Approximate values: calculated results with some random noise added.

The approximate HSE result for the migration barrier (in all three dimensions) of diffusion of interstitial Ca in bixbyite diindium trioxide (No. 206, q=+2) is 0.99 eV.
Modelling N migration by the vacancy mechanism in SiC (P63mc, 4H, on Si's site, paired with a vacancy of Si, charge +1) (remark: In r2SCAN a form with the empty site further from the guest, or the host further rearranged, lies up to 0.9 eV below the lowest compact form; In r2SCAN the search met a form with two or more host atoms on other elements' sites, 7.3 eV under the path's top; The program warned of excitonic_instability at the lowest form or on the highest hop, so an electronic state may not be the lowest; At the highest saddle the closed shell isn't the lowest electronic state) with approximate HSE, one finds that the migration barrier (within the (0 0 1) plane) is 7.8 eV.
Our approximate HSE estimate of the migration barrier (within the (0 0 1) plane) for diffusion of interstitial Ar in hexagonal boron nitride (No. 194, q=0) is 0.47 eV.
For a system consisting of diffusion of interstitial Ta in bulk 2H-tungsten(IV) sulfide (No. 194, q=0, unpaired electrons: 5) (remark: If the spin changes on the way, to 1 unpaired electrons, the barrier in r2SCAN could be as low as 1.19 eV; If the spin changes on the way, to 1 unpaired electrons, the barrier in HSE06 could be as low as 1.63 eV; If the spin changes on the way, to 3 unpaired electrons, the barrier in r2SCAN could be as low as 1.25 eV; If the spin changes on the way, to 3 unpaired electrons, the barrier in HSE06 could be as low as 1.65 eV), the approximate HSE migration barrier (within the (0 0 1) plane) is 2.1 eV.
Checked the approximate HSE migration barrier (along [1 0 0]) for Ti migration by the interstitial mechanism in HfZrO4 (Pc, ordered ferroelectric, charge +4) (remark: The lowest form's or the saddle's largest moves, in the smaller cell and then in HSE06, add up to over 0.8 Å, so HSE06's value is less sure) and got 3.3 eV.
Density functional theory with approximate r²SCAN puts the migration barrier (in all three dimensions) for C migration by the vacancy mechanism in Sc2O3 (Ia-3, bixbyite, on O's site, paired with a vacancy of O, charge 0) at 2.83 eV.
